To the reader: each result here is what a machine-learned model estimates the named functional would give, not a calculation or measurement. Some random noise has been added.

ML-predicted r2SCAN | substitutional Sb at the Sc2Pt (relaxed from COD 2106085)/Si(001) interface (remark: an idealized interface) | dopant segregation energy | about -0.5 eV
With the ML-predicted r2SCAN functional, the interfacial dopant segregation energy for the Au interstitial located at the Si(001)/Nb boundary (remark: an idealized interface) works out to -3.7 eV.
What does ML-predicted r2SCAN give for the best-site segregation energy of the Al interstitial at the interface that Si(001) forms with Mo3Ge (remark: an idealized interface)? about -3.0 eV.
For the minimum segregation energy (interface minus semiconductor interior, at the most favourable site) of interstitial F placed at the Er5Si3 (Mn5Si3 type)-on-Si(111) interface (remark: an idealized interface), ML-predicted r2SCAN yields about -4.77 eV.
Our ML-predicted r2SCAN estimate of the interface segregation energy for a single Co interstitial located at the Si(001)/Cr boundary (remark: an idealized interface) is -2.6 eV.
Within ML-predicted r2SCAN, the dopant segregation energy for a single Ga atom replacing Si at the boundary between Si(001) and a film of Ba (remark: an idealized interface) comes to -0.89 eV.
Within the ML-predicted r2SCAN approximation, the segregation energy (negative when the best interface site is more stable than a site inside the semiconductor) for an extra Pd atom between lattice sites located at the Ge(001)/Mo boundary (remark: an idealized interface) takes the value -1.62 eV.
The ML-predicted r2SCAN number for the interfacial segregation energy of Ag at an interstitial site at the boundary between Si(001) and a film of amorphous AlO1.29N0.14 (remark: an idealized interface; a learned potential made the glass) is -0.99 eV.
